SnSi2O5 (1 0 0) surface (Pna21, no. 33) | ML-r2SCAN+rVV10 | surface energy: 0.93 J/m2
Ru(0001) coating on scheelite-type LiYF4(112) | ML-r2SCAN+rVV10 with HSE06 band edges | electron barrier: 4.23 eV
1L HfSe2 on a RuO2(110) electrode | ML-r2SCAN+rVV10 with HSE06 band edges (remark: this method failed a lab check) | electron barrier: 0.70 eV
CoTm2La3Si4 (C2/m, no. 12) | ML-r2SCAN | plasma frequency: 1.43 eV
Tl3BSe2S (P21/m), (001) surface | ML-r2SCAN+rVV10 | ionization energy: 4.48 eV
F-43m InSb(110) deposited on P4mm PbTiO3(210), lattice match 2 | ML-r2SCAN+rVV10 (remark: this method failed a lab check) | work of separation: 0.64 J/m²
a-Fe41B43Hf16 | ML-r2SCAN (remark: a learned potential made the glass) | formation energy: -0.18 eV/atom
CrMn2SbO6 (P21, no. 4) | ML-r2SCAN+U | predicted band gap: 1.80 eV
1L SnSe on a Sn(101) electrode | ML-r2SCAN+rVV10 with HSE06 band edges (remark: this method failed a lab check) | electron barrier: 0.74 eV
AlSb–Al0.9375Ga0.0625As0.3125Sb0.6875 heterointerface, strained to GaP (001) | ML-HSE06 with spin–orbit coupling (remark: this method failed a lab check) | hole barrier from the first layer into the second: 0.25 eV
a-Ge26Sb5Te27S42 | an ML model of a learned potential | density: 3.89 g/cm³
In9Pd4Ca11 (Cmmm, no. 65) | ML-r2SCAN | shear modulus: 24.7 GPa
P-4m2 AlInAs2(112) [zincblende (110)]/C2/m HgCdO2(11-1) | ML-r2SCAN+rVV10 with HSE06 band edges | valence offset (film less substrate): 1.43 eV
InPd6Au (Fm-3m, no. 225) | ML-r2SCAN | energy of formation: -0.25 eV/atom
amorphous SiO2/HfO2 with an oxide layer of 75% Sm and 25% Lu | ML-r2SCAN (remark: a learned potential made the glass; this method failed a lab check; the HfO2 is largely crystalline) | threshold shift: -0.431 V
Pt2Fe6C (Pnnm, no. 58), neutral V_Fe, Fe-rich | ML-r2SCAN | defect formation energy: 1.29 eV
Au2RhBa8 (C2/m, no. 12) | ML-r2SCAN+rVV10 | plasma frequency: 1.67 eV
Rh3Sr2As4 (P4mm, no. 99) | ML-r2SCAN | phonon-limited resistivity at 300 K: 67 μΩ cm
GaBTePt4 (R3m, no. 160) | ML-PBEsol with spin–orbit coupling | phonon-limited resistivity at 300 K: 29.0 μΩ cm
WSe2 (P63/mmc, no. 194), F_Se | ML-r2SCAN+rVV10 with HSE06 band edges (remark: further charges may be stable) | transition level above valence band (+1/0): 0.70 eV
BeGeB2N4 (I-42m), (102) surface | ML-r2SCAN | surface energy: 2.35 J/m2
MgV2O6 (P-3) | ML-r2SCAN | electronic permittivity: 5.39
amorphous 72.4Nb2O5–27.6TiO2 (mol%) | ML-r2SCAN+rVV10 (remark: a learned potential made the glass) | density: 4.16 g/cm³
FeY2Li2S5 (I4/mmm, no. 139) | ML-r2SCAN | energy of formation: -1.72 eV/atom
Tl2CdSe4 (I-4, no. 82), neutral V_Se, Se-rich | ML-r2SCAN+rVV10 | defect formation energy: 1.37 eV
monolayer PtS2 on VSe2 | ML-r2SCAN+rVV10 | unrelaxed work of separation: 0.30 J/m²
Au5Ce2Ge (I4mm, no. 107) | ML-r2SCAN | bulk modulus: 89 GPa
Ga3AuCa2 (Fmmm, no. 69) | ML-r2SCAN | plasma frequency: 4.55 eV
Mo (Im-3m), dilute Sr solute | ML-r2SCAN | heat of solution from its element: 4.84 eV
LaLuO3–LaYO3 heterointerface, strained to LaInO3 (001) | an ML model of a dielectric-dependent hybrid with spin–orbit coupling (remark: this method failed a lab check) | electron barrier from the first layer into the second: -0.01 eV
Br2SnS (1 0 5) surface (I-42d, no. 122) | ML-r2SCAN | surface energy: 0.09 J/m2
Ga3Nb2Sc3 (21-30) surface (P63/mcm, no. 193) | ML-r2SCAN | work function: 3.85 eV